Surrogate-model predictions for real and hypothetical materials (not calculations):

We ran ML-DFT (r2SCAN) on Li3PSe4 [#31] and found that its size of hydrostatic d is 0.90 pC/N.

We ran ML-DFT (r2SCAN) on NaNdSm2GeS7 [P63] and found that its size of hydrostatic d is 8.80 pC/N.

When GeTa(PO4)3 [#1] is calculated with ML-r2SCAN and HSE06, the size of hydrostatic d is 0.64 pC/N.

When Ga12Se2SO9 [#4] is calculated with ML-r2SCAN+rVV10 and r2SCAN, the size of hydrostatic d is 1.93 pC/N.

We ran ML-r2SCAN+U and HSE06 on Ba3CaMn2O8 [#99] and found that its size of hydrostatic d is 3.85 pC/N.

We ran ML-DFT (r2SCAN) on Cu2HgSiS4 [#121] and found that its size of hydrostatic d is 0.09 pC/N.

We ran ML-r2SCAN+rVV10 and r2SCAN on Cs2Al2Ga2Te4S3 [#8] and found that its size of hydrostatic d is 2.22 pC/N.

We ran ML-DFT (r2SCAN) on Hf2Pt2AlSb [#33] and found that its size of hydrostatic d is 0.35 pC/N.

When HgPb2S3 [#43] is calculated with ML-DFT (r2SCAN), the size of hydrostatic d is 13.45 pC/N.

When Cu2Mg(AsO4)2 [#1] is calculated with ML-r2SCAN and HSE06, the size of hydrostatic d is 4.90 pC/N.

We ran ML-DFT (r2SCAN) on Ca3Y3SbSi2O14 [#150] and found that its size of hydrostatic d is 0.00 pC/N.

When BaAlSiH [#156] is calculated with ML-DFT (r2SCAN), the size of hydrostatic d is 3.85 pC/N.

When Sr3In3VZr2O14 [#150] is calculated with ML-DFT (r2SCAN), the size of hydrostatic d is 0.14 pC/N.

When CoInSe3 [R3m] is calculated with ML-DFT (r2SCAN), the size of hydrostatic d is 6.05 pC/N.

When In6AsP5 [#157] is calculated with ML-DFT (r2SCAN), the size of hydrostatic d is 0.18 pC/N.

We ran ML-r2SCAN+rVV10 and r2SCAN on Na3LiPr4Si4S16 [#1] and found that its size of hydrostatic d is 4.67 pC/N.